SrSn0.75Ge0.25O3/SrZrO3 on PbHf0.75Sn0.25O3(001) was studied in an ML model of a dielectric-dependent hybrid + spin-orbit coupling (remark: this method failed a lab check), where its ΔE_v (SrSn₀.₇₅Ge₀.₂₅O₃ relative to SrZrO₃) equals 0.12 eV.
A (100) slab of C₉H₇BN₁₀ [P-1, #2] was studied in ML-r2SCAN+rVV10, where its VBM depth below vacuum equals 6.44 eV.